Values estimated by a neural network for possibly hypothetical materials (not first-principles results).

intermetallic NbRuPt2 (space group No. 123) by ML-r²SCAN -> ε″ (interband, 1.5 eV) 43.3
SrGe4 (strontium germanide) (space group No. 63) by ML-r²SCAN -> Q_LSP (−ε′/ε″) at 633 nm 0.28
erbium bismuthide/c-BN (001) metal-semiconductor junction by ML-r²SCAN with HSE06 band edges (remark: this method failed a lab check; 4f levels left out) -> φ_Bp 2.57 eV
Cu2MgSiSe3S (space group Cm), Al on Mg's site, in the growth that favours it most by ML-r²SCAN with HSE06 band edges (remark: further charges may be stable) -> defect formation energy at the valence band maximum (q = 0) 1.88 eV
intermetallic MnLa6Ti2 (space group No. 191) by ML-r²SCAN -> ε″ (interband, 1 eV) 55.8
Eu3RuO7 (europium ruthenium oxide) (space group No. 36) by ML-HSE -> predicted smallest direct band-gap energy E_g,dir 2.11 eV
VTiGeC (space group No. 164) by ML-r²SCAN -> optical reflectivity R at 633 nm 49.3 %
Sn2NaO2I (space group No. 180), at 300 K by ML-r²SCAN -> lattice thermal conductivity κ_L for 100 nm grains 1.59 W/m-K